ML estimates for materials that may not exist

When the In–Bi exchange defect in cubic Fe2In3Bi (Fd-3m) (charge: 0) is calculated with ML-r²SCAN, the ΔE for site exchange of a nearby atom pair is 0.40 eV.

When In and Ta on each other's sites in Ba2InTaO6 (Fmm2) (charge: 0) is calculated with ML-r²SCAN, the ΔE for site exchange of a nearby atom pair is 0.82 eV.